Within ML-DFT (r2SCAN), Zn6Ir11S6 (space group Pmmm) is found to have an imaginary part of the interband dielectric function at 2 eV of 19.
Within ML-DFT (r2SCAN), AuPdVTa (space group P4mm) is found to have an imaginary part of the interband dielectric function at 2 eV of 25.
Ge2Ta3Si (space group Cm) was studied in ML-DFT (r2SCAN), where its imaginary part of the interband dielectric function at 2 eV equals 21.
BiAg2Sc5Mg6Yb2 (space group Pmmn) was studied in ML-DFT (r2SCAN), where its imaginary part of the interband dielectric function at 2 eV equals 16.
IrPd6Mg (space group Fm-3m) was studied in ML-DFT (r2SCAN), where its imaginary part of the interband dielectric function at 2 eV equals 17.
La12Y6Sc3Ga2As2 (space group P3m1) was studied in ML-DFT (r2SCAN), where its imaginary part of the interband dielectric function at 2 eV equals 20.
Ni3Ti2P3 (space group Pnma) was studied in ML-DFT (r2SCAN), where its imaginary part of the interband dielectric function at 2 eV equals 20.
In4Cu3Ca2 (space group Fmmm) was studied in ML-DFT (r2SCAN), where its imaginary part of the interband dielectric function at 2 eV equals 19.
AuPd6Sc (space group P4/mmm) was studied in ML-DFT (r2SCAN), where its imaginary part of the interband dielectric function at 2 eV equals 19.
GaIn5Ge (space group Imma) was studied in ML-DFT (r2SCAN), where its imaginary part of the interband dielectric function at 2 eV equals 21.
Within ML-DFT (r2SCAN), Pd2NiCa8 (space group Cm) is found to have an imaginary part of the interband dielectric function at 2 eV of 8.
Within ML-DFT (r2SCAN), Ba5LaAu6 (space group Immm) is found to have an imaginary part of the interband dielectric function at 2 eV of 6.4.
Within ML-DFT (r2SCAN), AuAg2Sn3 (space group Cmmm) is found to have an imaginary part of the interband dielectric function at 2 eV of 17.
InNi3Mg2 (space group R-3m) was studied in ML-DFT (r2SCAN), where its imaginary part of the interband dielectric function at 2 eV equals 12.
Within ML-DFT (r2SCAN), Co10HfY (space group P-3m1) is found to have an imaginary part of the interband dielectric function at 2 eV of 23.
Within ML-DFT (r2SCAN), Ba2Al4C3P3 (space group C2/c) is found to have an imaginary part of the interband dielectric function at 2 eV of 4.0.
La2NiIn8 (space group P4/mmm) was studied in ML-DFT (r2SCAN), where its imaginary part of the interband dielectric function at 2 eV equals 25.
In8Pd4Ca (space group I4/mmm) was studied in ML-DFT (r2SCAN), where its imaginary part of the interband dielectric function at 2 eV equals 20.
LaZnIrGe3 (space group Pmma) was studied in ML-DFT (r2SCAN), where its imaginary part of the interband dielectric function at 2 eV equals 21.
AlV4C2Sb (space group P-6m2) was studied in ML-DFT (r2SCAN), where its imaginary part of the interband dielectric function at 2 eV equals 18.
Within ML-DFT (r2SCAN), Au3Pd5AgFe7 (space group P4/nmm) is found to have an imaginary part of the interband dielectric function at 2 eV of 18.
In3Ba7N2 (space group Cmmm) was studied in ML-DFT (r2SCAN), where its imaginary part of the interband dielectric function at 2 eV equals 12.
Sc4MoRu5 (space group P4/mmm) was studied in ML-DFT (r2SCAN), where its imaginary part of the interband dielectric function at 2 eV equals 22.
YThSi3 (space group Cmcm) was studied in ML-DFT (r2SCAN), where its imaginary part of the interband dielectric function at 2 eV equals 19.
Within ML-DFT (r2SCAN), Zn3Pd4Rh (space group P4/mmm) is found to have an imaginary part of the interband dielectric function at 2 eV of 19.
Within ML-DFT (r2SCAN), AlPd2Y2 (space group Immm) is found to have an imaginary part of the interband dielectric function at 2 eV of 12.
Within ML-DFT (r2SCAN), Y3Sb2Te (space group I4/mmm) is found to have an imaginary part of the interband dielectric function at 2 eV of 8.
Within ML-DFT (r2SCAN), Au4Pd3NiLa4 (space group P-1) is found to have an imaginary part of the interband dielectric function at 2 eV of 15.
Co4Ni (space group I4/m) was studied in ML-DFT (r2SCAN), where its imaginary part of the interband dielectric function at 2 eV equals 19.
PtLaCa (space group P4/nmm) was studied in ML-DFT (r2SCAN), where its imaginary part of the interband dielectric function at 2 eV equals 12.
Ba2IrZn4Ge3 (space group P-4m2) was studied in ML-DFT (r2SCAN), where its imaginary part of the interband dielectric function at 2 eV equals 20.
Within ML-DFT (r2SCAN), PbRhMg5 (space group P4/mmm) is found to have an imaginary part of the interband dielectric function at 2 eV of 20.